These calculated values have been blurred a little, so none is exact

wurtzite GaN in P63mc, Fe on Ga's site next to Si on Ga's site
functional: approximate DFT-HSE06
E$_{bind}$ for neutral pair from neutral constituents (energy released on pairing): 1.27 eV

ferroelectric orthorhombic hafnia, Si–vacancy defect pair ($\mathrm{Si_{Hf}}$–$\mathrm{V_{O}}$)
functional: approximate DFT-HSE06
E$_{bind}$ for ($\mathrm{Si_{Hf}}$–$\mathrm{V_{O}}$)$^{+}$ formed from $\mathrm{Si_{Hf}}^{0}$ + $\mathrm{V_{O}}^{+}$ (energy released on pairing): 0.6 eV